| formula | method | remark | density [g/cm^3] |
|---|---|---|---|
| amorphous Ti54Nb46 oxide | ML-r2SCAN+rVV10 | a learned potential made the glass | 4.21 |
| amorphous Al34Y28Hf27Ti11 oxide | ML-r2SCAN+rVV10 | a learned potential made the glass | 5.81 |
| amorphous La69In31 oxide | ML-r2SCAN+rVV10 | a learned potential made the glass | 6.36 |
| amorphous Si33P23Se44 | ML-r2SCAN+rVV10 | a learned potential made the glass | 3.12 |
| amorphous 54.4ZnO-34.4MgO-7.2Ga<sub>2</sub>O<sub>3</sub>-3.9In<sub>2</sub>O<sub>3</sub> (mol%) | ML-r2SCAN+rVV10 | a learned potential made the glass | 4.85 |
| amorphous Co81B11Mo8 | ML-DFT-r2SCAN | a learned potential made the glass | 8.80 |
| amorphous 82.4HfO<sub>2</sub>-17.6Lu<sub>2</sub>O<sub>3</sub> (mol%) | ML-r2SCAN+rVV10 | a learned potential made the glass | 9.43 |
| BLuSiOxNy glass (B:Lu:Si = 49:41:10, O:N = 71:29) | ML-r2SCAN+rVV10 | a learned potential made the glass | 5.75 |